Surrogate-model predictions

At the surrogate r2SCAN+rVV10 level, a C15 YNi₂ (110)/tetragonal Sr₄P₂O (001) stack (remark: this method failed a lab check: work of separation) shows a work of separation of 1.68 J/m².
At the surrogate r2SCAN+rVV10 level, a cubic Ni₃Ge (111)/TaN (101̄0) [P6̄2m] stack shows a work of separation of 3.75 J/m².
At the surrogate r2SCAN+rVV10 level, a trigonal Ta₂C (0001)/tetragonal CoPt (001) stack shows a work of separation of 6.11 J/m².
At the surrogate r2SCAN+rVV10 level, a cubic AlAs (100)/cubic BaSnO₃ (100) stack shows a work of separation of 2.19 J/m².
According to surrogate r2SCAN+rVV10, a monoclinic Ni₃Sn₄ (201̄)/AlB2-type YbSi₂ (112̄0) stack has a work of separation of 1.92 J/m².
At the surrogate r2SCAN+rVV10 level, a L10 NbIr (100)/cubic Rb₂Se (110) stack (remark: this method failed a lab check: work of separation) shows a work of separation of 1.31 J/m².
According to surrogate r2SCAN+rVV10, a β-KBiS₂ (112̄0)/hexagonal MoSe₂ (0001) stack has a work of separation of 0.32 J/m².
At the surrogate r2SCAN+rVV10 level, a monoclinic NbAs₂ (201̄)/fcc Pt (100) stack shows a work of separation of 3.56 J/m².
According to surrogate r2SCAN+rVV10, Ca (111)/IrO₂ (110) (remark: this method has passed no lab check, and failed one on pairs that react) has a work of separation of 4.51 J/m².
At the surrogate r2SCAN+rVV10 level, a hexagonal Zr₅Ge₃ (101̄0)/tetragonal Mo₅Si₃ (110) stack shows a work of separation of 3.87 J/m².
According to surrogate r2SCAN+rVV10, a cubic Mo₃Si (100)/cubic RuSi (100) stack (remark: this method failed a lab check: work of separation) has a work of separation of 4.9 J/m².
At the surrogate r2SCAN+rVV10 level, a hexagonal Ru (101̄1)/orthorhombic PdSi (111) stack shows a work of separation of 4.47 J/m².
According to surrogate r2SCAN+rVV10, Ca (001)/LaAlO₃ (112̄0) (remark: this method failed a lab check: a work of adhesion's change between two substrates) has a work of separation of 1.11 J/m².
At the surrogate r2SCAN+rVV10 level, a tetragonal NbPd₃ (101)/cubic YZn (100) stack shows a work of separation of 3.71 J/m².
According to surrogate r2SCAN+rVV10, Cmcm ScGe2(001) on Fm-3m Ca(110) has a work of separation of 1.97 J/m².
According to surrogate r2SCAN+rVV10, a tetragonal Nb₃Si (100)/perovskite GdScO₃ (110) stack (remark: this method failed a lab check: work of separation) has a work of separation of 2.43 J/m².